Surrogate-model predictions

With ML-predicted r2SCAN, we obtain for F interstitial, q = +1 in SiC (3C) a kinetic barrier to long-range diffusion of 2.34 eV.
With ML-r2SCAN, we obtain for interstitially diffusing Ga, q = +3 in ZnTe (zinc-blende) a migration barrier of 1.07 eV.
With estimated r2SCAN, we obtain for vacancy-mediated Cu_Zn (V_Zn partner) in the -1 charge state in zinc-blende ZnSe a rate-limiting migration barrier of 1.55 eV.
Calculations on interstitially diffusing Mg, q = 0 in ZrO2 (monoclinic) with ML-predicted r2SCAN yield a long-range migration barrier of 2.16 eV.
Calculations on Pd on interstitial sites [+1] in Al2O3 (corundum) with ML-HSE06 yield a migration energy of 1.88 eV.